# Properties predicted by machine learning for real and hypothetical materials (not simulated directly)

At the ML model of a dielectric-dependent hybrid + SOC level, β-Al0.5Ga1.5O3/β-In0.5Ga1.5O3 on β-AlIn0.25Ga0.75O3(−201) (remark: this method failed a lab check) shows a hole barrier from the first layer into the second of -0.36 eV.